Surrogate-model predictions

Pm-3m TiIr3(110) on R-3m CaCN2(11-20) by ML-estimated r2SCAN+rVV10 (remark: this method failed a lab check: work of separation) => work of separation per unit area 1.2 J m⁻²
Ga2Se3(010)/BiAlO3(11-20) by ML-estimated r2SCAN+rVV10 => work of separation per unit area 1.2 J m⁻²
ZrCoBi(110)/hexagonal CuAlO2(10-10) by ML-estimated r2SCAN+rVV10 => work of separation per unit area 0.9 J m⁻²
Cr3C2(001)/Ta2O5(110) by ML-estimated r2SCAN+rVV10 (remark: this method failed a lab check: work of separation) => work of separation per unit area 2.3 J m⁻²
WSi2(110)/Co2MnAl(111) by ML-estimated r2SCAN+rVV10 => work of separation per unit area 4.4 J m⁻²
MgTa2O6(100)/tetragonal BaTiO3(100) by ML-estimated r2SCAN+rVV10 => work of separation per unit area 1 J m⁻²
ScAlN2(010) [wurtzite (10-10)]/HfGeO4(001) by ML-estimated r2SCAN+rVV10 => work of separation per unit area 1.8 J m⁻²
rhombohedral MoS2(0001)/Bi2Se3O10(100) by ML-estimated r2SCAN+rVV10 => work of separation per unit area 0.2 J m⁻²
V6C5(0001)/HfGe2(010) by ML-estimated r2SCAN+rVV10 => work of separation per unit area 3.6 J m⁻²
P-6m2 TaN(10-10) on Fm-3m VH2(110) by ML-estimated r2SCAN+rVV10 => work of separation per unit area 3.4 J m⁻²
I4/mcm Ta2Si(101) on P63/mmc MoS2(0001) by ML-estimated r2SCAN+rVV10 (remark: this method failed a lab check: work of separation) => work of separation per unit area 1.1 J m⁻²
Mo3Te4(10-11)/Mo2C(010) by ML-estimated r2SCAN+rVV10 => work of separation per unit area 2.3 J m⁻²
InTe(111)/VB(001) by ML-estimated r2SCAN+rVV10 => work of separation per unit area 1.8 J m⁻²
Fm-3m Ir(100) on Fm-3m VH2(110) by ML-estimated r2SCAN+rVV10 => work of separation per unit area 4.2 J m⁻²
TaN(10-10) [P-6m2]/Co2MnGe(111) by ML-estimated r2SCAN+rVV10 => work of separation per unit area 2.9 J m⁻²
Cu3Au(111) in contact with Al-terminated Ti3AlC2(0001) by ML-estimated r2SCAN+rVV10 (remark: this method has passed no lab check, and failed one on pairs that react) => interface separation energy 3.1 J m⁻²
HfIr3(100)/Nb4AlC3(0001) by ML-estimated r2SCAN+rVV10 => work of separation per unit area 6.5 J m⁻²
Sr(111) on Nb2C(01−11) (anti-CdI2 structure) by ML-estimated r2SCAN+rVV10 (remark: this method has passed no lab check, and failed one on pairs that react) => interface separation energy 1.7 J m⁻²
YGe3(001)/Ti8C5(0001) by ML-estimated r2SCAN+rVV10 => work of separation per unit area 3.4 J m⁻²
Bi2Se3(0001)/HgCdO2(100) by ML-estimated r2SCAN+rVV10 => work of separation per unit area 0.4 J m⁻²
BaMoO3(111)/NbSb2(10-1) by ML-estimated r2SCAN+rVV10 => work of separation per unit area 2.4 J m⁻²
Ag2F(10-10)/Ag(100) by ML-estimated r2SCAN+rVV10 => work of separation per unit area 1.8 J m⁻²
hexagonal NbN(10-10)/ZrCoBi(110) by ML-estimated r2SCAN+rVV10 (remark: this method failed a lab check: work of separation) => work of separation per unit area 2.3 J m⁻²
F-43m GaAs(100) on P4/nmm BiOBr(001) by ML-estimated r2SCAN+rVV10 => work of separation per unit area 0.4 J m⁻²